Output of a DFT surrogate

[ML-DFT-r2SCAN] ZrO2–W3Nb interface (remark: a learned potential made the glass): work of separation with slabs frozen at the interface geometry = 3.28 J m⁻²
[ML-DFT-r2SCAN] RhTe/3C-SiC (110): interfacial energy = 1.43 J m⁻²